Machine-learning estimates for possibly hypothetical materials (not simulated directly)

MoSe$_{2}$ monolayer/ZrC (100) interface; ML-r²SCAN+rVV10; unrelaxed work of adhesion 0.56 J/m^2
HfSe$_{2}$ monolayer/AuIn$_{2}$ (111) interface; ML-r²SCAN+rVV10; unrelaxed work of adhesion 0.48 J/m^2